Machine-learned estimates follow: all values approximate what the named method would give, and none is a calculation or measurement. Some random noise has been added.

For the defect in diamond-cubic Ge (Fd-3m) made by adding an interstitial O atom to a vacancy decorated with three Si on adjacent substitutional sites, the incremental binding energy (separate cluster and interstitial minus the combined complex, all neutral) expected from ML-predicted HSE06 is 3.30 eV.
Property: interface segregation energy (lowest-energy interface site minus semiconductor bulk site); system: one vanadium atom in an interstitial position at the Si(100) face beneath a layer of Zr$_3$In (remark: an idealized interface); ML-predicted r2SCAN value: about -2.4 eV.
System: substitutional Si on the Ge site at the interface between Ti$_3$Rh$_5$ and Ge(100) (remark: an idealized interface); functional: ML-predicted r2SCAN; segregation energy (negative when the best interface site is more stable than a site inside the semiconductor): about -0.5 eV.
According to ML-predicted HSE06, the complex binding energy for neutral pair from neutral constituents (positive means attraction) for the C$_{\mathrm{Ge}}$–Zr$_{\mathrm{Ge}}$ center in Ge equals 1.26 eV.
The ML-predicted HSE06 data give the total neutral-cluster binding energy for a dopant-vacancy complex of composition BeC3V in diamond-cubic Ge (Fd-3m) as about 1.35 eV.
Within the ML-predicted r2SCAN approximation, the relaxed work of adhesion for Pt(001) on In$_2$O$_3$(0001) (corundum type) with H impurities at 3.2e14 cm⁻² where the two meet (remark: not checked against measurements) takes the value 0.9 J m⁻².
In the ML-predicted r2SCAN description of Au at an interstitial site at the ZrGa/Si(110) interface (remark: an idealized interface), the best-site segregation energy is -2.48 eV.
In this work, the relaxed separation work (lower of the values for leaving the impurity on the film or on the substrate) for Ta(110) on rock salt-structured MgO(110) with 4.6e14 H atoms per square centimetre where the two meet (remark: not checked against measurements) at the ML-predicted r2SCAN level is 1.7 J m⁻².
For a single As atom replacing Si at the NbC/Si(100) interface (remark: an idealized interface), the dopant segregation energy (positive if the dopant prefers the semiconductor interior to every interface site) at the ML-predicted r2SCAN level of theory is -0.9 eV.
The short answer is that the ML-predicted HSE06 pairing energy (neutral pair from neutral constituents, > 0 is attractive) for a defect pair of a Co-on-Ga substitution and a Nb-on-Zn substitution (Co$_{\mathrm{Ga}}$–Nb$_{\mathrm{Zn}}$) in InGaZnO$_4$ (P2/m, chemically ordered alloy) is 1.2 eV.
If ML-predicted HSE06 is used for the vacancy-dopant cluster BeCV in diamond-cubic Ge, the resulting cluster binding energy (isolated neutral vacancy and dopants minus the neutral cluster) is 0.8 eV.
According to ML-predicted r2SCAN, the relaxed separation energy per unit area for an overlayer of Ce(001) on anti-CdI2-structured Ta$_2$C(01$\bar{1}$2) with 5.3e14 S atoms per square centimetre at the buried interface (remark: not checked against measurements) equals 2.57 J m⁻².
The ML-predicted HSE06 result for the E_bind for neutral defects (isolated defects minus complex) of the vacancy-H pair (VS–HS) in 2H-tungsten disulfide (P63/mmc) is 0.40 eV.
Within ML-predicted r2SCAN, the segregation energy (minimum dopant energy over interface sites minus its energy within the semiconductor) for substitutional Sn on the Si site at the Si(110) face beneath a layer of Ti$_3$Cu$_4$ (remark: an idealized interface) comes to -0.8 eV.
